Ag1 K3 Se2 (P4/mmm, No. 123); ML-r2SCAN+rVV10; m_h 2.42 mₑ
Ba10 Cs7 Cu14 K7 O24 (Cm, No. 8); ML-r2SCAN+U; m_h 17.9 mₑ
O3 Sn1 Zn1 (R3c, No. 161); ML-r²SCAN; m_h 3.19 mₑ
Dy2 Mo2 O7 (I41/a, No. 88); ML-r2SCAN+U; m_h 1.89 mₑ
AgGa5Se8 (P1); ML-r²SCAN; m_h 1.12 mₑ
Rb2MnMo3O12 (R-3m); ML-r2SCAN+U; m_h 3.00 mₑ
O12 Rb2 Sn1 Te3 (Pnna, No. 52); ML-r²SCAN; m_h 4.9 mₑ
Cl6 K2 Na1 Sb1 (P21/c, No. 14); ML-r2SCAN+rVV10; m_h 5.6 mₑ
CHAgS2 (Pccn); ML-r2SCAN+rVV10; m_h 1.49 mₑ
Li5YS4 (P2/m); ML-r2SCAN+rVV10; m_h 0.94 mₑ
scheelite-type NaReO4; ML-r²SCAN; m_h 5.0 mₑ
P1 Sc3 Se6 (Cmc21, No. 36); ML-r2SCAN+rVV10; m_h 1.05 mₑ
F2 Zn1 (C2/c, No. 15); ML-r²SCAN; m_h 3.4 mₑ
Na5PdCl8 (Cmmm); ML-r2SCAN+U+rVV10; m_h 6.6 mₑ
S4 Sb1 Sc1 (C2/m, No. 12); ML-r2SCAN+rVV10; m_h 0.85 mₑ
Dy2 Hf1 S5 (Pnma, No. 62); ML-r²SCAN; m_h 0.69 mₑ
CuAlGeS4 (I-4); ML-r²SCAN; m_h 2.06 mₑ
Ba1 O24 Sn7 Tm6 (P21/m, No. 11); ML-r²SCAN; m_h 3.7 mₑ
MnV2Se2S2 (C2/m); ML-r²SCAN; m_h 1.12 mₑ
Zn2SnGeP4 (I-4); ML-r²SCAN; m_h 0.42 mₑ
Se1 Sr4 Te3 (P2/c, No. 13); ML-r2SCAN+rVV10; m_h 0.67 mₑ
CaTiO3 (P3m1); ML-r2SCAN+U; m_h 2.35 mₑ
Ti2(CN2)N2 (P-3m1); ML-r2SCAN+rVV10; m_h 1.01 mₑ
Na1 Rb1 S3 Zr1 (C2/c, No. 15); ML-r2SCAN+rVV10; m_h 1.23 mₑ
Ag1 Ba1 Te3 Y1 (C2/m, No. 12); ML-r2SCAN+rVV10, without spin-orbit coupling, averaged at 300 K, over all directions; direction-averaged hole mass 0.45 mₑ
SnGeBr8 (F-43m); ML-r2SCAN+rVV10; m_h 3.9 mₑ
Nb1 Ni1 O6 Pa1 (P-1, No. 2); ML-r²SCAN; m_h 4.0 mₑ
Ag6Bi4Te5S4 (C2/c); ML-r²SCAN; m_h 0.45 mₑ
YScRh2Te2 (P-4m2); ML-r2SCAN+rVV10; m_h 0.35 mₑ
Mg1 O6 Si2 Zn1 (C2/c, No. 15); ML-r²SCAN; m_h 3.8 mₑ
F8 Na1 Re1 (P4/nmm, No. 129); ML-r²SCAN; m_h 16.9 mₑ
Mg2GeH8Br6N3 (P-1); ML-r2SCAN+rVV10; m_h 3.4 mₑ